Machine-learning estimates, not calculations

BeO, Ru in interstitial configuration in charge state +2, wurtzite; surrogate r2SCAN; migration enthalpy 2.51 eV
ZrO2, mobile interstitial Al in the +1 charge state, monoclinic; estimated r2SCAN; rate-limiting migration barrier 2.56 eV
Al2O3 (space group R-3c), Ni interstitial carrying total charge +3, corundum; ML-predicted r2SCAN; migration barrier 3.32 eV
ZnTe (space group F-43m), Si_Zn–V_Zn complex [0], zinc-blende; estimated HSE06; rate-limiting migration barrier 1.88 eV